Within ML-r2SCAN with HSE06's shift, a-LaYSrOxNy (La:Y:Sr = 53:39:8, O:N = 66:34) (remark: a learned potential made the glass; this method failed a lab check) is found to have a predicted Eg (Tauc) of 2.86 eV. ScPd2Ga on a β-Ga2O3(010) substrate was studied in ML-r2SCAN with HSE06 band edges (remark: this method failed a lab check), where its Schottky barrier to the conduction band equals 0.17 eV. Within ML-r2SCAN+rVV10, Tm2Al4Cd3Si3Sb12 in P212121, No. 19 (temperature: 300) is found to have a r2SCAN-BTE orientationally averaged lattice thermal conductivity at 300 K in the isotopically pure limit of 1.51 W/(m·K). LaSb2BrO5 in Pbcn, No. 60 was studied in ML-DD-r2SCANH with spin-orbit coupling, where its predicted band gap equals 3.80 eV. BaSnAs2 in I4/mcm, No. 140 was studied in ML-r2SCAN and HSE06, where its clamped-ion dielectric permittivity ε(∞) equals 10.6. Within ML-r²SCAN, CaSc3In3Ir3O19 in Ccce, No. 68 is found to have a r2SCAN-BTE orientationally averaged lattice thermal conductivity at 300 K in the isotopically pure limit of 6.1 W/(m·K). Within ML-r2SCAN with hybrid band edges, the a-P0.7Al0.3O2.2/4H-SiC heterojunction (remark: a learned potential made the glass; this method failed a lab check) is found to have a barrier height for electrons going from 4H-SiC to P0.7Al0.3O2.2 of 3.79 eV. Within ML-r2SCAN with HSE06 band edges, Mo3P on ZnSe(001) (remark: this method failed a lab check) is found to have a Schottky barrier to the conduction band of 1.30 eV.